Values estimated by a neural network for possibly hypothetical materials:

- Mn3W [P6_3/mmc]: ML-r2SCAN (remark: without LO-TO splitting) highest phonon wavenumber at q = 0 (without LO–TO splitting) 305 1/cm
- Al2Be3C3 [P3m1]: ML-r2SCAN (remark: without LO-TO splitting) highest phonon wavenumber at q = 0 (without LO–TO splitting) 929 1/cm
- Ga4Ge2ScZr [Immm]: ML-r2SCAN shear modulus 60 GPa
- AlAs/ZnSe interface, pseudomorphic on GaAs(001): ML-HSE06 with spin–orbit coupling (remark: this method failed a lab check) ΔE_c (ZnSe relative to AlAs) -0.14 eV